Approximate values: calculated results with some random noise added.

Next is F interstitial migration in bcc niobium metal, where approximate DFT (r2SCAN) puts the migration barrier for 3D diffusion at 0.06 eV.
The approximate hybrid DFT (HSE06) prediction for the E_bind for neutral pair from neutral constituents (energy released on pairing) of a vacancy of Ga next to a vacancy of N in wurtzite GaN (P63mc) is about 4.10 eV.
For the CBO (Sb2Te2Se − PtSe2) of the 2D heterostructure Sb2Te2Se/PtSe2, approximate r2SCAN+rVV10 with HSE06 band edges yields about -0.17 eV.
Turning to Pt interstitial migration in ordered crystalline IGZO (+2 charge state), the approximate DFT (r2SCAN) migration barrier along [0 1 0] amounts to about 2.38 eV.
